Estimates, from a fitted model

Columns: ML-estimated volume per atom [Å³]; ML-estimated formation energy [eV/atom]; ML-estimated thermal conductivity [W/mK]; ML-estimated Debye temperature [K]; ML-estimated bulk modulus B [GPa]
NdZrBi (I4/mmm) = 27.2, -0.79, 8.0, 194, 71
PBr$_2$ = 31.4, -0.44, 1.87, 136, 10
YGa$_3$ = 19.26, -0.59, 41.8, 278, 73
LiZnN$_{0.95}$P$_{0.05}$ = 9.98, -0.50, 9.1, 640, 120
Dy$_2$SiAu$_2$ = 21.0, -0.9, 11.3, 242, 110
Rb4CdP2 = 39.9, -0.44, 1.07, 153, 17
TbAgSn = 23.5, -0.61, 3.11, 268, 72
Li$_2$MoC$_2$H$_6$SO$_{13}$ = 10.68, -1.5, 1.63, 352, 21
Y4Se3O4 (Amm2) = 18.06, -3.1, 3.52, 311, 90
Rb$_3$LiBe$_2$F$_8$ = 15.25, -3.3, 1.38, 281, 29
Yb$_2$Mg = 33.9, -0.11, 21.4, 155, 24
MnAg$_3$C$_8$N$_2$Cl$_4$O$_3$ (P$\bar{1}$) = 19.05, -0.33, 1.23, 179, 19
EuN12Rb2 = 17.21, 0.01, 1.87, 221, 22
Sc4Ta4H4O3 = 11.69, -1.4, 22.6, 416, 160
Sr10H10ClNS = 20.2, -0.9, 1.53, 307, 38
Ba$_4$Ni$_6$Mo$_9$O$_{36}$ = 14.26, -2.1, 2.90, 345, 54
Mo$_2$CoB$_2$ (P4/mbm) = 10.29, -0.47, 36.0, 689, 310
ScH10N2OF5 = 8.36, -1.6, 1.47, 389, 26
Pr5Cu4As2Pt2O21 = 13.57, -2.1, 1.94, 357, 110
RbY2CuSe4 = 26.0, -1.7, 1.40, 234, 49
CuSb$_2$ = 22.9, -0.03, 26.1, 238, 71
ZnH$_8$Li$_{0.15}$C$_{1.85}$I$_2$N$_4$O$_2$ = 14.10, -0.58, 0.98, 214, 15
Sc$_3$Rh$_4$Si$_4$ = 15.31, -1.1, 9.7, 415, 170
RbBaInSi$_3$O$_9$ = 14.83, -2.9, 1.91, 427, 78
W$_3$F$_8$ = 13.92, -2.2, 3.11, 233, 35
Mn$_3$S$_2$C$_2$H$_8$O$_{10}$ = 10.49, -1.3, 1.51, 372, 42
Al$_4$H$_{11}$Pr$_8$ = 16.66, -0.64, 12.0, 365, 66
LiAuOs$_2$ = 14.10, 0.04, 36.5, 281, 220
Zr$_3$Fe$_2$NiO (Fd$\bar{3}$m) = 14.84, -1.0, 4.33, 335, 160
LiTe4Se2IBr24 = 34.0, -0.43, 0.399, 119, 11
SrFe$_5$H$_3$O$_{10}$ = 10.21, -1.7, 4.05, 492, 130
Cs$_{10}$AlN$_2$OF$_5$ = 29.2, -1.8, 0.454, 136, 20